hexagonal WN(0001) on top of tetragonal ZnSnAs₂(110) | ML-r2SCAN+rVV10 with HSE06 band edges (remark: this method failed a lab check) | electron injection barrier 0.0 eV
P63/mmc Os(0001) on F-43m ZnS(111)A, fit 2 | ML-r2SCAN+rVV10 with HSE06 band edges (remark: this method failed a lab check) | electron injection barrier 1.7 eV
rutile RuO₂(100) on top of antifluorite Li₂O(111), lattice match 2 | ML-r2SCAN+rVV10 with HSE06 band edges (remark: this method failed a lab check) | electron injection barrier 5.5 eV
P6/mmm TaB2(0001) on Fm-3m LiF(100) | ML-r2SCAN+rVV10 with HSE06 band edges (remark: this method failed a lab check) | electron injection barrier 5.6 eV
L12 VRh₃(110) on top of orthorhombic Zn₂SnO₄(001) [spinel (100)] | ML-r2SCAN+rVV10 with HSE06 band edges (remark: this method failed a lab check) | electron injection barrier 0.1 eV
rhombohedral Ni₃Se₂(10-11) on top of chalcopyrite MgGeP₂(110) | ML-r2SCAN+rVV10 with HSE06 band edges (remark: this method failed a lab check) | electron injection barrier 1.1 eV
orthorhombic NiGe(101) on top of orthorhombic CoAsS(120) | ML-r2SCAN+rVV10 with HSE06 band edges (remark: this method failed a lab check) | electron injection barrier 0.8 eV
cubic CoSi₂(110) on top of cubic PbS(100) | ML-r2SCAN+rVV10 with HSE06 band edges (remark: this method failed a lab check) | electron injection barrier 0.1 eV
C15 ZrW₂(110) on top of cubic CuBr(110) | ML-r2SCAN+rVV10 with HSE06 band edges (remark: this method failed a lab check) | electron injection barrier 1.0 eV
Fm-3m ErAs(100) on P-421m BaTe3(001) | ML-r2SCAN+rVV10 with HSE06 band edges (remark: this method failed a lab check; 4f levels left out) | electron injection barrier 0.2 eV
Ccce AuSn4(010) on P-3m1 ZrS2(0001) | ML-r2SCAN+rVV10 with HSE06 band edges (remark: this method failed a lab check) | electron injection barrier 0.3 eV
orthorhombic Pd₃Te₂(110) on top of trigonal SrSb₂O₆(11-20) | ML-r2SCAN+rVV10 with HSE06 band edges (remark: this method failed a lab check) | electron injection barrier 1.6 eV
Pm-3m CuAu3(110) on Pnma CaTiO3(001) | ML-r2SCAN+rVV10 with HSE06 band edges (remark: this method failed a lab check) | electron injection barrier 0.6 eV
tetragonal Ba₂Nb₅O₉(001) on top of monoclinic HfZrO₄(001) [ferroelectric hafnia (100)] | ML-r2SCAN+rVV10 with HSE06 band edges (remark: this method failed a lab check) | electron injection barrier 1.2 eV
I4/m Nb5Te4(100) on Pnma LaGaO3(110) | ML-r2SCAN+rVV10 with HSE06 band edges (remark: this method failed a lab check) | electron injection barrier 1.7 eV
tetragonal Ni₂B(110) on top of SiC(110) [F-43m] | ML-r2SCAN+rVV10 with HSE06 band edges (remark: this method failed a lab check) | electron injection barrier 0.7 eV
P4/mmm TiAl(101) on Pna21 ZnSiN2(010) | ML-r2SCAN+rVV10 with HSE06 band edges (remark: this method failed a lab check) | electron injection barrier 2.0 eV
rock-salt HoAs(100) on top of orthorhombic PtGeSe(010) | ML-r2SCAN+rVV10 with HSE06 band edges (remark: this method failed a lab check; 4f levels left out) | electron injection barrier 0.2 eV
tetragonal Ba₂Nb₅O₉(001) on top of InSe(0001) [P6₃/mmc] | ML-r2SCAN+rVV10 with HSE06 band edges (remark: this method failed a lab check) | electron injection barrier -0.2 eV
P4/mbm YB4(100) on Fm-3m CaO(100) | ML-r2SCAN+rVV10 with HSE06 band edges (remark: this method failed a lab check) | electron injection barrier 1.8 eV
hexagonal Sr(10-11) on top of orthorhombic TaVO₅(100) | ML-r2SCAN+rVV10 with HSE06 band edges (remark: this method failed a lab check) | electron injection barrier 0.0 eV
bcc Nb(110) on top of monoclinic TaON(100) | ML-r2SCAN+rVV10 with HSE06 band edges (remark: this method failed a lab check) | electron injection barrier 0.4 eV
fcc Cu(100) on top of tetragonal CsAuCl₃(112) | ML-r2SCAN+rVV10 with HSE06 band edges (remark: this method failed a lab check) | electron injection barrier 0.0 eV
bcc Na(110) on top of hexagonal CdS(11-20) | ML-r2SCAN+rVV10 with HSE06 band edges (remark: this method failed a lab check) | electron injection barrier -0.1 eV